Estimated by a model fitted to DFT

| Compound | Symmetry | Case | Theory | Migration barrier [eV] |
|---|---|---|---|---|
| diamond-cubic carbon | Fd-3m | silver interstitial migration, singly positive | estimated DFT (r2SCAN) | 2.5 |
| 4H-silicon carbide | P6$_3$mc | sulfur interstitial migration, doubly negative | ML-hybrid DFT (HSE06) | 1.65 |
| bixbyite scandium oxide | Ia-3 | vacancy-assisted diffusion of substitutional sulfur on oxygen sites, doubly positive | estimated DFT (r2SCAN) | 1.9 |
| cuprite cuprous oxide | Pn-3m | germanium interstitial migration, net charge 0 | surrogate DFT (r2SCAN) | 0.55 |
| orthorhombic disilicon dinitride oxide | Cmc2$_1$ | niobium interstitial migration, singly positive | ML-predicted DFT (r2SCAN) | 0.88 |
| InP | F-43m | H migration by the interstitial mechanism, zinc-blende, charge -1 | surrogate hybrid DFT (HSE06) | 1.13 |
| GeO2 | P42/mnm | N migration by the vacancy mechanism, rutile, on O's site, paired with a vacancy of O, charge -1 | ML-DFT (r2SCAN) | 4.24 |
| bixbyite yttrium oxide | Ia-3 | boron interstitial migration, triply positive | ML-DFT (r2SCAN) | 2 |
| θ-alumina | C2/m | antimony interstitial migration, triply positive | estimated DFT (r2SCAN) | 1.4 |
| zincblende gallium arsenide | F-43m | vacancy-assisted diffusion of substitutional chlorine on arsenic sites, triply positive | estimated DFT (r2SCAN) | 2.3 |
| zircon-type ZrSiO$_4$ | I4$_1$/amd | zinc interstitial migration, doubly positive | surrogate DFT (r2SCAN) | 0.07 |
| rocksalt magnesium oxide | Fm-3m | vacancy-assisted diffusion of substitutional germanium on magnesium sites, net charge 0 | ML-estimated DFT (r2SCAN) | 2.63 |
| wurtzite aluminum nitride | P6$_3$mc | hafnium interstitial migration, net charge +4 | ML-hybrid DFT (HSE06) | 2.01 |
| wurtzite beryllium oxide | P6$_3$mc | ruthenium interstitial migration, net charge 0 | ML-estimated DFT (r2SCAN) | 1.06 |
| β-silicon nitride | P6$_3$/m | germanium interstitial migration, doubly negative | ML-estimated hybrid DFT (HSE06) | 0.43 |
| monoclinic zirconia | P2$_1$/c | vanadium interstitial migration, triply positive | ML-DFT (r2SCAN) | 2.35 |
| diamond-cubic germanium | Fd-3m | vacancy-assisted diffusion of substitutional manganese on germanium sites, doubly negative | ML-DFT (r2SCAN) | 1.01 |
| Ru | P63/mmc | As migration by the vacancy mechanism, hcp, on Ru's site, paired with a vacancy of Ru | estimated DFT (r2SCAN) | 1.97 |
| ZnSe | F-43m | Mo migration by the interstitial mechanism, zinc-blende, charge +3 | ML-estimated DFT (r2SCAN) | 1.34 |
| tetragonal tin monoxide | P4/nmm | platinum interstitial migration, doubly positive | ML-predicted DFT (r2SCAN) | 1.11 |
| wurtzite gallium nitride | P6$_3$mc | palladium interstitial migration, singly positive | ML-estimated hybrid DFT (HSE06) | 0.69 |
| ZnTe | F-43m | Mo migration by the interstitial mechanism, zinc-blende, charge +1 | ML-predicted DFT (r2SCAN) | 0.99 |
| TiO2 | I41/amd | Mo migration by the interstitial mechanism, anatase, charge +3 | estimated DFT (r2SCAN) | 1.43 |
| rhombohedral lanthanum aluminate | R-3c | calcium interstitial migration, doubly positive | surrogate DFT (r2SCAN) | 1.51 |